We used a machine-learned model to estimate what the named method would give for every value below; these are not calculations or measurements. Some random noise has been added.

For N at an interstitial site where ZrGe meets Si(111) (remark: an idealized interface), the surrogate r2SCAN segregation energy (final minus initial energy as the dopant leaves the semiconductor interior for the best interface site) is -1.6 eV.
Here the segregation energy per dopant atom for interstitial O at the interface of Si(001) with an overlayer of ScZn (remark: an idealized interface) is given by surrogate r2SCAN as about -1.6 eV.
Checked the surrogate HSE06 neutral-pair binding energy (positive when the pair is more stable than its separate neutral parts) for a complex of a single Mg atom replacing Al and Ni at a site normally held by Al at nearest-neighbour separation in θ-Al2O3 and got 1.5 eV.
Turning to a single Fe atom replacing Ga paired with interstitial Ta at nearest-neighbour distance in β-Ga2O3, the surrogate HSE06 defect binding energy (pair and separate parts all uncharged, positive means bound) amounts to about 2.2 eV.
The predicted pair dissociation energy (energy needed to split the neutral pair into isolated neutral defects) for a complex of one Si atom in place of a host W atom and the S monovacancy at nearest-neighbour separation in bulk 2H-WS2, using surrogate HSE06, is 1.61 eV.
Note that the surrogate HSE06 complex binding energy (sum of the two neutral formation energies minus that of the neutral pair) for a single Si atom replacing Hf and N at a site normally held by O side by side in HfO2 (Pca21) is about 0.4 eV.
If you need the interfacial segregation energy (energy at the preferred interface site, taking the semiconductor interior as zero) for an extra Cu atom between lattice sites located at the Si(111)/CoSi2 boundary (remark: an idealized interface), surrogate r2SCAN gives -0.47 eV.
With exchange and correlation described by surrogate HSE06, the binding energy (separated minus paired, all defects neutral) for rutile SnO2 with the Cr_Sn substitutional defect sitting right next to vanadium at an interstitial site is about 3.75 eV.
The short answer is that the surrogate HSE06 complex binding energy (sum of the two neutral formation energies minus that of the neutral pair) for the Zn-on-Si substitution next to a single Sr atom replacing Si in silicon is 1.9 eV.
With exchange and correlation described by surrogate r2SCAN, the relaxed separation work (lower of the values for leaving the impurity on the film or on the substrate) for a layer of Ag(111) on a substrate of α-MoB-type WB(112) with 1.2e15 atoms/cm² of F sandwiched between them (remark: not checked against measurements) is 0.73 J/m².
The defect-pair binding energy for a complex of the Sb-on-Si substitution and an extra Fe atom between lattice sites at nearest-neighbour separation in SiGe, ordered as zinc blende (the real alloy is random) (remark: all defects neutral), according to surrogate HSE06, is 0.3 eV.
System: zircon-type ZrSiO4(100) covered first with Mn at 1/2 monolayer coverage and then with Ir(001) (remark: this method failed a lab check: a work of adhesion's change between two substrates); functional: surrogate r2SCAN+rVV10; relaxed work of separation: 1.9 J/m².
The defect-pair binding energy that surrogate HSE06 assigns to Y occupying one Ge site and interstitial W side by side in SiGe (remark: all defects neutral) is 2.11 eV.
